Machine-learning estimates for real and hypothetical materials (not simulated directly)

[ML-HSE06] Li6Mg6GaAlP8 (I-4m2), Zn on Li's site (remark: further charges may be stable): transition level above valence band (0/-1) = 2.12 eV
[ML-r2SCAN] Zn in Ag at 600 K: free energy of segregation to grain boundaries = -0.14 eV
[ML-HSE06] C10H12Ac2O14 (R3): estimated band gap = 6.60 eV
[ML-r²SCAN+rVV10 with HSE06 band edges] Cr(110)/zircon-structured YVO₄(110) stack: electron barrier = 0.36 eV
[ML-DD-RSH-CAM] NaZnCd3P3 (P63), Al on Zn's site (remark: further charges may be stable): transition level above valence band (+1/0) = 1.07 eV
[ML-r²SCAN with HSE06 band edges] B₂TeO₆ (R3̄), Oᵢ center, defect formation energy minimized over growth conditions (remark: further charges may be stable): formation energy with Fermi level in mid gap = 3.02 eV
[ML-r2SCAN] MnIr (Pm3̄m), Mn/Ir site exchange, charge: 0: energy to exchange two nearby atoms = 1.64 eV
[ML-r²SCAN+rVV10] glassy (ZnO)₀.₆₈₉(In₂O₃)₀.₁₁₁(ZrO₂)₀.₂ (remark: a learned potential made the glass): Young's modulus = 103 GPa
[ML-r2SCAN] Y₂Ru₃PdGe₄ (P3̄m1): bulk modulus = 145 GPa
[ML-r²SCAN+rVV10] GeBi₂Te₄ in bilayer form (remark: this method failed a lab check): work of separation = 0.314 J/m²
[ML-r2SCAN] Ba₃PoO₆ (P2₁/c), temperature: 300: mean lattice thermal conductivity with one isotope of each element at 300 K by the Boltzmann equation in r2SCAN = 0.92 W/(m K)
[ML-r²SCAN with HSE06 band edges] LaYPdSe₃ (P2₁/m), N_Se center (remark: further charges may be stable): transition level above valence band (0/-1) = 0.03 eV
[ML-r2SCAN] CaLa₃MgAlO₈ (Amm2): electronic permittivity = 4.30
[ML-r²SCAN with HSE06 band edges] Pt₂Sn₃/O-terminated diamond(100) metal-semiconductor junction (remark: this method failed a lab check): electron barrier = 3.14 eV
[ML-r2SCAN] Hf₅Cu₄Ag (P3̄1m): shear modulus = 42.0 GPa
[ML-r2SCAN] amorphous N30Ni42H28 at 2.062 g/cm³ (remark: a learned potential made the glass): static dielectric constant = 12.1